Estimates for ideal, clean interfaces

Within ML-estimated r2SCAN+rVV10, Cd(0001) on top of Al2SiO5(001) (remark: this method failed a lab check: a work of adhesion's change between two substrates) is found to have a work of separation of 0.52 J m⁻².
a Ni2B(101)/Ge(111) junction was studied in ML-estimated r2SCAN+rVV10 (remark: this method failed a lab check: work of separation), where its work of separation equals 2.73 J m⁻².
Within ML-estimated r2SCAN+rVV10, a monoclinic MoO2(100)/YAg(110) junction is found to have a work of separation of 2.65 J m⁻².
a Nd(0001)/PtTe2(0001) junction was studied in ML-estimated r2SCAN+rVV10, where its work of separation equals 1.83 J m⁻².
Fm-3m Pd(110) on Pbam Ru5Si3(110) was studied in ML-estimated r2SCAN+rVV10, where its work of separation equals 4.61 J m⁻².
Within ML-estimated r2SCAN+rVV10, a TiTc(111)/AuSn(10-10) junction is found to have a work of separation of 3.24 J m⁻².
Within ML-estimated r2SCAN+rVV10, a Mo3Si(110)/GaSb(110) junction (remark: this method failed a lab check: work of separation) is found to have a work of separation of 3.23 J m⁻².
Cmcm CaSO4(100) on P-3m1 SrMg2N2(0001) was studied in ML-estimated r2SCAN+rVV10, where its work of separation equals 0.68 J m⁻².
a Cu(110)/LuNiSb(110) junction was studied in ML-estimated r2SCAN+rVV10 (remark: this method failed a lab check: work of separation), where its work of separation equals 2.74 J m⁻².
a TiAl(001)/ScGe2(010) junction was studied in ML-estimated r2SCAN+rVV10, where its work of separation equals 5.34 J m⁻².
Within ML-estimated r2SCAN+rVV10, Cmc21 MoP2(010) on P63/mmc Co(0001) is found to have a work of separation of 2.75 J m⁻².
Pm-3m Pd3Sn(110) on Fm-3m KI(110) was studied in ML-estimated r2SCAN+rVV10 (remark: this method failed a lab check: work of separation), where its work of separation equals 0.85 J m⁻².
Fm-3m Al(111) on P6/mmm YCu5(11-21) was studied in ML-estimated r2SCAN+rVV10, where its work of separation equals 2.9 J m⁻².
Within ML-estimated r2SCAN+rVV10, a NbAu2(11-20)/Ti6Ge5(010) junction is found to have a work of separation of 3.51 J m⁻².
a CoSn2(100)/Bi(01-12) junction was studied in ML-estimated r2SCAN+rVV10, where its work of separation equals 0.88 J m⁻².
Within ML-estimated r2SCAN+rVV10, an AuSn4(001)/Co2AlSi2(11-20) junction is found to have a work of separation of 1.76 J m⁻².
Within ML-estimated r2SCAN+rVV10, a Mo(111)/Nb2GaC(0001) junction is found to have a work of separation of 4.42 J m⁻².
Within ML-estimated r2SCAN+rVV10, a bcc W(100)/CaMg2N2(0001) junction (remark: this method failed a lab check: work of separation) is found to have a work of separation of 2.28 J m⁻².
a Hf2Si(001)/CuAu(001) junction was studied in ML-estimated r2SCAN+rVV10, where its work of separation equals 4.44 J m⁻².
Within ML-estimated r2SCAN+rVV10, a TaRu(111)/YH2(110) junction is found to have a work of separation of 2.7 J m⁻².
Within ML-estimated r2SCAN+rVV10, Al3Sc(111) on top of N-terminated tungsten carbide-type TaN(0001) (remark: this method has passed no lab check, and failed one on pairs that react) is found to have a work of separation of 4.92 J m⁻².
NiAl(110) on top of VN(110) was studied in ML-estimated r2SCAN+rVV10 (remark: this method has passed no lab check, and failed one on pairs that react), where its work of separation equals 3.13 J m⁻².
a SrPd5(0001)/CoSn2(110) junction was studied in ML-estimated r2SCAN+rVV10, where its work of separation equals 3.49 J m⁻².
Pm-3n Nb3Pt(110) on Fd-3m ZrMo2(100) was studied in ML-estimated r2SCAN+rVV10, where its work of separation equals 4.66 J m⁻².